Surrogate-model predictions

When NdSe(100) [Fm-3m] deposited on PbF2(111) [Fm-3m] is calculated with surrogate r2SCAN+rVV10 (remark: this method failed a lab check: work of separation), the work of separation is 1.1 J/m².

We ran surrogate r2SCAN+rVV10 on Sc5Si3(10-10) [P6_3/mcm] deposited on CuInS2(110) [I-42d] (remark: this method failed a lab check: work of separation) and found that its work of separation is 2.46 J/m².

When Pd(111)/CaMoO4(112) is calculated with surrogate r2SCAN+rVV10 (remark: this method failed a lab check: a work of adhesion's change between two substrates), the work of separation is 0.81 J/m².

When Im-3m Na(110) on P63/m Ca5P3O12F(11-20) is calculated with surrogate r2SCAN+rVV10 (remark: this method failed a lab check: work of separation), the work of separation is 0.73 J/m².

When Th3N4(0001) [R-3m] deposited on MoSe2(0001) [P6_3/mmc] is calculated with surrogate r2SCAN+rVV10, the work of separation is 0.44 J/m².

We ran surrogate r2SCAN+rVV10 on I4/mmm TiAl3(101) on P42/n Nb3Si(100) and found that its work of separation is 3.75 J/m².

When Ni3Sn4(100) [C2/m] deposited on YZn(100) [Pm-3m] is calculated with surrogate r2SCAN+rVV10, the work of separation is 3.36 J/m².

When Pm-3m ScRh3(100) on Pnma ZrPtGe(100) is calculated with surrogate r2SCAN+rVV10, the work of separation is 5.03 J/m².

When Pm-3m ScAl3(110) on I-42d ZnSnP2(110) is calculated with surrogate r2SCAN+rVV10 (remark: this method failed a lab check: work of separation), the work of separation is 1.95 J/m².

We ran surrogate r2SCAN+rVV10 on Na2Se(111) [Fm-3m] deposited on Al2O3(0001) [R-3c] and found that its work of separation is 1.82 J/m².

We ran surrogate r2SCAN+rVV10 on Rh(110) [Fm-3m] deposited on Cu3Au(110) [Pm-3m] and found that its work of separation is 4.87 J/m².

We ran surrogate r2SCAN+rVV10 on Os(0001)/Mo5Si3(101) (remark: this method has passed no lab check, and failed one on pairs that react) and found that its work of separation is 5.31 J/m².

When Pm-3n Nb3Te(111) on Pnma Co2Si(001) is calculated with surrogate r2SCAN+rVV10, the work of separation is 4.42 J/m².

When W(100) [Im-3m] deposited on Sn(110) [I4_1/amd] is calculated with surrogate r2SCAN+rVV10, the work of separation is 3.53 J/m².

When I41/amd Sn(110) on R-3 MgPSe3(0001) is calculated with surrogate r2SCAN+rVV10 (remark: this method failed a lab check: work of separation), the work of separation is 0.3 J/m².

We ran surrogate r2SCAN+rVV10 on BaPd(010) [Cmcm] deposited on GeTe(110) [Fm-3m] (remark: this method failed a lab check: work of separation) and found that its work of separation is 1.09 J/m².